crystal	functional	remark	work of separation [J/m^2]
TiN (001) coating on ZnTiO3 (10−14)	ML-r²SCAN+rVV10	this method failed a lab check	1.32
Cu(111) on NaF(110) (rock salt structure)	ML-r²SCAN+rVV10	this method failed a lab check	0.54
Re (0001) coating on Y2Si2O7 (110)	ML-r²SCAN+rVV10	this method failed a lab check	1.20
Pd(001) on NaTaO3(001) (orthorhombic perovskite structure)	ML-r²SCAN+rVV10	this method failed a lab check	1.09